# Predictions of a model fitted to DFT for real and hypothetical materials (not calculations)

Calculations on Fm-3m Al(100) on P4/nmm AcOCl(001) with ML-r²SCAN+rVV10 with HSE06 band edges (remark: this method failed a lab check) yield an electron barrier of 2.04 eV. Calculations on the Sc5Si3 (10-10) (P6_3/mcm)/SrZrO3 (010) (Pnma) interface with ML-r²SCAN+rVV10 with HSE06 band edges (remark: this method failed a lab check) yield an electron barrier of 0.75 eV. Calculations on the C (0001) (P6_3/mmc)/HgCd2As2 (0001) (P-3m1) interface with ML-r²SCAN+rVV10 with HSE06 band edges (remark: this method failed a lab check) yield an electron barrier of 0.13 eV. With ML-r²SCAN+rVV10 with HSE06 band edges, we obtain for P4/nmm Ta2Se(001) on F-43m GaSb(100), fit 4 (remark: this method failed a lab check) an electron barrier of 0.45 eV. Calculations on the MnSb (10-10) (P6_3/mmc)/K2SnCl6 (110) (Fm-3m) interface with ML-r²SCAN+rVV10 with HSE06 band edges (remark: this method failed a lab check) yield an electron barrier of 0.20 eV. Calculations on the Ta2N (10-10) (P-31m)/MoS2 (0001) (R3m) interface with ML-r²SCAN+rVV10 with HSE06 band edges (remark: this method failed a lab check) yield an electron barrier of 0.51 eV. With ML-r²SCAN+rVV10 with HSE06 band edges, we obtain for Pm-3m LaZn(110) on Cmc21 ZrGeTe4(010) (remark: this method failed a lab check) an electron barrier of 0.18 eV. Calculations on the ZrSi (010) (Cmcm)/SrMg2Bi2 (0001) (P-3m1) interface with ML-r²SCAN+rVV10 with HSE06 band edges (remark: this method failed a lab check) yield an electron barrier of 0.74 eV.